The numbers that follow are not calculations or measurements: all are machine-learned estimates of what the specified method would give. Some random noise has been added.

What does ML-estimated r2SCAN give for the minimum segregation energy (interface minus semiconductor interior, at the most favourable site) of Zn on the Si sublattice at the boundary between Si(110) and a film of SrSi (relaxed from COD 1538529) (remark: an idealized interface)? -1.6 eV.
The value we adopt for the ML-estimated r2SCAN dopant segregation energy (positive if the dopant prefers the semiconductor interior to every interface site) of N at an interstitial site at the junction of ScNiGa2 and Si(001) (remark: an idealized interface) is about -2.5 eV.
Within the ML-estimated r2SCAN approximation, the segregation energy per atom (most stable interface position minus a position inside the semiconductor) for an interface between HfOs and Si(110) containing N occupying one Si site (remark: an idealized interface) takes the value -2.71 eV.
The table lists the ML-estimated r2SCAN solute segregation energy (energy with the dopant at its preferred interface site less that with it in the semiconductor) for B on a host lattice site located at the Si(110)/Au2Ga (relaxed from COD 1510410) boundary (remark: an idealized interface) as -0.4 eV.
If you need the dopant segregation energy (positive if the dopant prefers the semiconductor interior to every interface site) for the P_Ge substitutional defect at the buried interface of ZrGe-covered Ge(001) (remark: an idealized interface), ML-estimated r2SCAN gives about -1.43 eV.
For the interfacial segregation energy of S on a host lattice site at the boundary between Si(001) and a film of Yb (remark: an idealized interface), ML-estimated r2SCAN yields -3.1 eV.
The short answer is that the ML-estimated r2SCAN best-site segregation energy for the Co_i defect at the Lu/SiGe(110) interface (remark: an idealized interface) is -2.0 eV.
According to ML-estimated r2SCAN, the interfacial dopant segregation energy for the Sc interstitial at the Si(001) face beneath a layer of Zn (hcp) (remark: an idealized interface) equals -2.5 eV.
For the interface segregation energy (lowest-energy interface site minus semiconductor bulk site) of In on a host lattice site at the plane of contact between VGe2 and SiGe(001) (remark: an idealized interface), ML-estimated r2SCAN yields about -1.3 eV.
In the ML-estimated r2SCAN description of a single S interstitial placed at the amorphous SiO1.22N0.52-on-Si(001) interface (remark: an idealized interface; a learned potential made the glass), the segregation energy (negative when the best interface site is more stable than a site inside the semiconductor) is -1.7 eV.
